Estimates for ideal, clean interfaces

formula; method; remark; work of separation [J/m²]
P42/mnm V8N(100) on Pbcn Rh2O3(001); ML-r2SCAN+rVV10; this method failed a lab check: work of separation; 5.73
film of Ga(010) on C-ended WC(0001); ML-r2SCAN+rVV10; this method has passed no lab check, and failed one on pairs that react; 3.62
Fm-3m BaF2(110) on P3121 Te(10-10); ML-r2SCAN+rVV10; -; 0.35
Pd(111) on Mo2N(100) (anti-anatase structure); ML-r2SCAN+rVV10; this method has passed no lab check, and failed one on pairs that react; 3.71
BaMoO4(001) [I41/a] grown on SiGe(110) [F-43m]; ML-r2SCAN+rVV10; -; 0.9
ScB2(10-11) [P6/mmm] grown on V6Si5(010) [Ibam]; ML-r2SCAN+rVV10; -; 3.71
NbP(001) [I41md] grown on Ca2Ge(100) [Pnma]; ML-r2SCAN+rVV10; this method failed a lab check: work of separation; 1.88
Ag(111) [Fm-3m] grown on RbI(110) [Fm-3m]; ML-r2SCAN+rVV10; this method failed a lab check: work of separation; 0.39